Machine-learning estimates, not calculations

1. monoclinic hafnium oxide (P2_1/c), complex formed by I replacing O and the O self-interstitial: surrogate HSE06 hybrid DFT Eb for Fermi level at the host's own trapped hole's level (positive means attraction) 0.13 eV
2. monoclinic zirconia (P2_1/c), complex formed by C replacing O and a Zr-site vacancy: estimated HSE06 hybrid DFT Eb for (C_{O}-V_{Zr})′′ from C_{O}•• + V_{Zr}′′′′ (positive means attraction) 3.85 eV
3. BN (F-43m), Cl on N's site next to Sn on B's site: surrogate HSE06 hybrid DFT Eb for (Cl_{N}-Sn_{B})• from Cl_{N}× + Sn_{B}• (positive means attraction) 2.19 eV
4. α-alumina, complex formed by Ge replacing Al and Sr replacing Al: ML-estimated HSE06 hybrid DFT Eb for Fermi energy at mid-gap (positive means attraction) 0.71 eV